Sr10Ni2Fe3Mo5O30 [P-1, no. 2] was studied in ML-r2SCAN+U, where its effective mass of electrons equals 3 m_e.

CdZr/amorphous Al2O3 was studied in ML-r2SCAN (remark: a learned potential made the glass), where its unrelaxed W_sep equals 1.1 J m-2.

amorphous Si0.64Y0.36O1.047N0.516 was studied in ML-HSE06 (remark: a learned potential made the glass), where its estimated band gap including tail states equals 4.5 eV.

Within ML-r2SCAN and r2SCAN+rVV10, In3SeBr7 [P3m1, no. 156] is found to have an ε∞ of 4.3.

amorphous 51.2In2O3-40ZnO-8.8Ga2O3 (mol%) was studied in ML-r2SCAN+rVV10 (remark: a learned potential made the glass), where its Young's modulus equals 106 GPa.

Within ML-r2SCAN+rVV10, Gd4VPI4 (0001) [P-3m1, no. 164] is found to have an electron work function of 3.9 eV.

Within ML-r2SCAN, Ca3P2W2O14 [Pnma, no. 62] is found to have an ε(0) of 10.

Within ML-r2SCAN with HSE06 band edges, Ti2Ga on ZnO (10-10) (remark: this method failed a lab check) is found to have a Schottky barrier Φn of -0.3 eV.